## Al$_3$Br$_5$Ga$_3$P$_5$Pt$_{18}$ (P-62m)
ML-DFT-r2SCAN results
reflectance (633 nm): 49.0 %

## Au$_3$Ga$_4$PdSr$_2$ (P-4m2)
ML-DFT-r2SCAN results
reflectance (633 nm): 69.8 %

## AlBiMnSc$_2$ (I4/mmm)
ML-r2SCAN+rVV10 results
reflectance (633 nm): 48.9 %

## Nb$_5$Ta$_2$Ti (I4/mmm)
ML-DFT-r2SCAN results
reflectance (633 nm): 52.9 %